A fitted model's guesses for real and hypothetical materials (not first-principles results):

We ran ML-r²SCAN on CdHgB2O5 in R-3m and found that its estimated band gap is 2.0 eV.

When Cr3B4 in Immm is calculated with ML-r²SCAN, the estimated band gap is 0.0 eV.

When Ti15Mn5Bi6RuAu3 in Cm is calculated with ML-r²SCAN, the estimated band gap is 0.0 eV.

When C13H13O5PW in P-1 is calculated with ML-r²SCAN+rVV10, the estimated band gap is 3.1 eV.

When ZnCoIrO6 in P-31c is calculated with ML-r²SCAN+U, the estimated band gap is 0.0 eV.

When K3Co2Cl8 in P-1 is calculated with ML-r²SCAN+U+rVV10, the estimated band gap is 0.0 eV.

When Dy4HgSe2 in I4/mmm is calculated with ML-r²SCAN+rVV10 (remark: 4f levels left out), the estimated band gap is 0.0 eV.

When Bi(TeO3)F in P21/m is calculated with ML-r²SCAN, the estimated band gap is 3.6 eV.